* Al7O3(PO4)5 (C2): ML-DFT-r2SCAN (remark: without LO-TO splitting) top optical phonon 1252 cm⁻¹
* MnGaAgTe2Se (I4_1/a), V_Mn, Δμ at the growth limit of lowest defect ΔHf: ML-r2SCAN with HSE06 band edges (remark: further charges may be stable) formation energy with Fermi level in mid gap 0.4 eV
* β-Ga1.25Al0.75O3/β-Ga1.75In0.25O3 heterojunction, pseudomorphic on β-AlGaO3(001): an ML model of a dielectric-dependent hybrid + spin-orbit coupling (remark: this method failed a lab check) hole barrier from the first layer into the second -0.1 eV
* ZrSi on amorphous HfSiO4: ML-DFT-r2SCAN (remark: a learned potential made the glass; this method failed a lab check) effective work function 3.9 eV
* Ni23OsO24 (P-3m1): ML-r2SCAN+U shear modulus 99 GPa
* amorphous As63Ta37 oxide: ML-DFT-r2SCAN (remark: a learned potential made the glass) formation energy -2.3 eV/atom
* Os(0001)–ML SnSe interface: ML-r2SCAN+rVV10 with HSE06 band edges (remark: this method failed a lab check) electron barrier 0.7 eV
* amorphous Hf92Ba8 oxynitride with 38% N: ML-r2SCAN with HSE06's shift (remark: a learned potential made the glass; this method failed a lab check) estimated Tauc gap 3.4 eV